Values estimated by a neural network for real and hypothetical materials (not first-principles results):

According to an ML model of a learned potential, a-Se₅₉Ge₁₈S₁₄Si₉ has a density ρ of 3.36 g/cm^3.
According to ML-hybrid DFT (HSE06), trigonal Tc₂Nb₄Eu₂Ba₆O₂₁ [#156] has an estimated VBM–CBM gap of 0.63 eV.
According to ML-r2SCAN+rVV10, a-ZrO₂-Al₂O₃-HfO₂ (molar ratio 63.5:19.8:16.8) (remark: a learned potential made the glass) has a Young modulus of 146 GPa.
At the ML-DFT (r2SCAN) level, rhombohedral GeZrN₂ [#166] shows a formation enthalpy of -0.74 eV per atom.
At the ML-r2SCAN+rVV10 level, the (113) face of tetragonal Ga₂AsSb [#115] shows an E_surf of 0.79 J m-2.
According to ML-DFT (r2SCAN), zirconium dissolved at low concentration in W has a heat of solution ΔH_sol from the pure element of 0.12 eV.
At the ML-HSE06 on a learned potential's paths level, O vacancy diffusion in orthorhombic Y₂BaO₄ [#62] (ion charge: -2, path: the easiest) shows a migration energy barrier of 0.60 eV.
At the ML-DFT (r2SCAN) level, triclinic Ti₂HfSr₉O₁₅ [#2] shows a G of 63 GPa.